A fitted model's guesses for known or invented materials (not calculations):

According to ML-r2SCAN, a SnP3/Ge(110) Schottky contact has an energy per unit interface area of 0.55 J m⁻². According to an ML model of the study of a defect (r2SCAN, against HSE06's band edges), Au_Cu in ZnCu2SiSe2S2 (space group C2, monoclinic) (remark: further charges may be stable) has a defect formation energy at mid-gap under the most favorable growth conditions of 1.06 eV. According to ML-r2SCAN+U, VCrMnO6 (space group P-1, triclinic) has a heat of formation of -2.14 eV per atom. At the ML-r2SCAN level, TaHfScO6 (space group P42nm, tetragonal) shows an electron band mass of 1.95 m0. According to ML-r2SCAN, GaLu3BaSiO9 (space group P21/c, monoclinic) (temperature: 300) has a lattice contribution to the thermal conductivity at 300 K (directional average, single isotope per element, r2SCAN + BTE) of 1.77 W/(m·K). According to ML-r2SCAN, the interface between Mg3Al and amorphous HfSiO4, interfacial oxygen 2 nm⁻² (remark: a learned potential made the glass) has an unrelaxed interfacial separation energy per unit area of 1.78 J m⁻². According to ML-r2SCAN, CaSn on amorphous SiO2 (remark: a learned potential made the glass) has an unrelaxed interfacial separation energy per unit area of 1.65 J m⁻². According to ML-r2SCAN, the interface between crystalline W3Ta and amorphous Al2O3 (remark: a learned potential made the glass) has an unrelaxed interfacial separation energy per unit area of 2.79 J m⁻². At the ML-r2SCAN level, Ni in dilute solid solution in molybdenum (space group Im-3m, cubic) shows a heat of solution with respect to the pure elemental solute of 0.87 eV. According to ML-r2SCAN+rVV10, LaCaSe2I (space group P1, triclinic) has an effective mass of holes of 1.72 m0. At the ML-r2SCAN+rVV10 with HSE06 band edges level, an orthorhombic Pd3Te2(010)/cubic RbCl(100) Schottky contact (remark: this method failed a lab check) shows a φBn of 2.78 eV. According to ML-r2SCAN, Pd27MoFe6Mn2 (space group Immm, orthorhombic) has a plasma energy of 3.45 eV.